Values estimated by a neural network for possibly hypothetical materials (not calculations).

Ba3RuO5 [C2/m] by ML-DFT-r2SCAN => predicted VBM–CBM gap 0.3 eV
ZrSnSi2Se6 [No. 36] by ML-DFT-HSE06 => predicted VBM–CBM gap 1.5 eV
In3Te2Pt4Se9 [No. 1] by ML-r2SCAN+rVV10 => shear elastic modulus 22 GPa
In0.4375Ga0.5625As0.0625P0.9375/AlAs0.75Sb0.25 on GaAs(001) by ML-HSE06+SOC (remark: this method failed a lab check) => valence band offset E_v(In0.4375Ga0.5625As0.0625P0.9375) − E_v(AlAs0.75Sb0.25) -0.4 eV
single-layer MoSi2N4 contacted by NbSe2 by ML-r2SCAN+rVV10 => work of separation without relaxation 0.3 J/m2
YTe on diamond(111) by ML-r2SCAN with HSE06 band edges (remark: this method failed a lab check) => electron barrier height 4.0 eV
YMgAlSe4 [No. 74], Cd at the Y position (Cd(Y)), growth conditions giving the lowest defect formation energy by ML-r2SCAN+rVV10 with HSE06 band edges (remark: further charges may be stable) => formation energy ΔE_f with the Fermi level at the center of the bandgap 0.9 eV
LaRh3 contact on GaSb(001) by ML-DFT-r2SCAN => interface energy E_int -0.5 J/m2
Cr2ScBO6 [No. 146] by ML-DFT-r2SCAN => static ε_r 12
Y5Te7 [No. 12] by ML-r2SCAN+D4 => E_f -1.7 eV per atom
Hf [No. 194], dilute Ir dopant by ML-DFT-r2SCAN => enthalpy of dissolution of the solute from its elemental form -0.4 eV
film of Bi4Ge3O12(100) on LaP(100) by ML-r2SCAN+rVV10 with HSE06 band edges => valence band offset E_v(Bi4Ge3O12) − E_v(LaP) -2.7 eV
Cu2CdSnSe2S2 [No. 5], H interstitial (H(i)) by ML-r2SCAN with HSE06 band edges (remark: further charges may be stable) => (+1/0) thermodynamic transition level above the valence band edge 0.8 eV
BaTi24Al3Pd [R3c] by ML-DFT-r2SCAN => intrinsic resistivity at 300 K 204 μΩ·cm
amorphous Si62Ta38 oxide by ML-DFT-r2SCAN (remark: a learned potential made the glass) => static k value 7.3
SrSi(VO4)2 [No. 15], antisite Si on the Sr sublattice (Si(Sr)) by ML-r2SCAN with HSE06 band edges (remark: further charges may be stable) => (+1/0) thermodynamic transition level above the valence band edge 3.3 eV
amorphous Si60Mg40 oxynitride with 36% N by ML-r2SCAN+rVV10 (remark: a learned potential made the glass) => density 2.8 g cm⁻³
Y3Cu4Si3Ni8Sb6 [No. 187] by ML-DFT-r2SCAN => E_f -0.5 eV per atom
Imm2 Cu2SnTe3(101) on Pnma Cr3C(001) by ML-r2SCAN+rVV10 (remark: this method failed a lab check) => work of separation W_sep 3.0 J/m2
Mo, dilute Ru dopant by ML-DFT-r2SCAN => enthalpy of dissolution of the solute from its elemental form 0.6 eV
BeB2O4 [No. 148] by ML-DFT-r2SCAN => effective mass (holes) 3.0 m0
film of W(110) on calcite-structured CaCO3(10−14) by ML-r2SCAN+rVV10 (remark: this method failed a lab check) => work of separation W_sep 0.8 J/m2
Ca2IrCu [No. 38] by ML-DFT-r2SCAN => predicted VBM–CBM gap 0.0 eV
AcCuS2 [P21/c], (001) surface by ML-r2SCAN+rVV10 => surface energy 0.8 J/m2
C9H15N9OZn [No. 9] by ML-r2SCAN+U (remark: without LO-TO splitting) => maximum zone-center phonon frequency (no LO-TO splitting) 3295 1/cm
a-Fe0.49Ta0.09B0.42 by ML-DFT-r2SCAN (remark: a learned potential made the glass) => density 8.4 g cm⁻³
AlZr3Si2Se3 [No. 59], (100) slab by ML-r2SCAN+D4 => surface energy 1.0 J/m2
a-Al2O3/crystalline La3TiN4 interface by ML-DFT-r2SCAN (remark: a learned potential made the glass) => ideal work of separation with unrelaxed surfaces 2.3 J/m2
Er5Si3 contact on Si(110) by ML-DFT-r2SCAN => interface energy E_int 0.6 J/m2
Rb2VOF5 [No. 107] by ML-DFT-r2SCAN => effective mass (holes) 16 m0
Ca2YPd2Si2S [No. 166] by ML-DFT-PBEsol => intrinsic resistivity at 300 K 25 μΩ·cm
Lu2Mo3O12 [P-3] by ML-r2SCAN+U (remark: without LO-TO splitting) => maximum zone-center phonon frequency (no LO-TO splitting) 994 1/cm